Surrogate-model predictions for materials that may not exist (not first-principles results)

Within ML-r2SCAN+rVV10 with HSE06 band edges, the point defect $\mathrm{Ce_{N}}$ in monoclinic CeAcN$_{2}$I [P2$_{1}$/m] (in the growth that favours it most) (remark: further charges may be stable) is found to have a formation energy E$_{f}$ of the defect with charge +2 for a Fermi level at the top of the valence band of -0.2 eV.